Surrogate-model predictions

Formula  Space group  System  Theory  Remark  Result
polar orthorhombic HfO2  -  Ti_Hf-Hf_i complex  ML-predicted HSE06  shallow levels aren't counted  ε(+1/0) above the valence band maximum 4.57 eV
zircon-type ZrSiO4  -  B-on-Si substitution paired with one Ba atom in place of a host Si atom at nearest-neighbour distance  ML-estimated HSE06  -  neutral-state association energy 1.82 eV
4H-SiC  P63mc  1NN complex of the As-on-Si substitution with N substituting for Si  surrogate HSE06  -  binding energy (positive if they attract) (As_Si(+1) + N_Si(+1) → As_Si–N_Si(+2)) -0.33 eV
diamond cubic Si  Fd-3m  interstitial Cr next to interstitial Na  surrogate HSE06  shallow levels aren't counted  transition level above valence band (+2/+1) 0.66 eV
β-Ga2O3  -  extra, interstitial nitrogen atom beside a calcium atom occupying a gallium site  ML-HSE06  shallow levels aren't counted  E(+2/+1) − E_VBM 0.47 eV
β-Si3N4  -  Na_Si-Sn_Si pair  estimated HSE06  -  pair binding energy for a Fermi level at the valence band's top 0.39 eV
wurtzite AlN  -  nearest-neighbour pair of La occupying one Al site and Sc on the Al sublattice  ML-predicted HSE06  -  binding energy (positive if they attract) (La_Al(+1) + Sc_Al(0) → La_Al–Sc_Al(+1)) 0.08 eV
bixbyite In2O3  Ia-3  1NN complex of Ca substituting for In with interstitial H  estimated HSE06  -  neutral complex dissociation energy 2.73 eV